Machine-learning estimates, not calculations

ML-estimated HSE06 gives the K_Ga-Li_i pair in cubic GaAs a pair binding energy (K_Ga(-2) + Li_i(+1) → K_Ga–Li_i(-1)) of 0.85 eV.

surrogate HSE06 predicts that Cl on O's site next to Fe on Al's site in α-Al2O3 has a binding energy in the neutral charge state of 4.89 eV.

ML-HSE06 gives substitutional S on the O sublattice paired with the Ge vacancy in tetragonal GeO2 a complex binding energy, S_O(0) + v_Ge(-4) → S_O–v_Ge(-4) of 1.4 eV.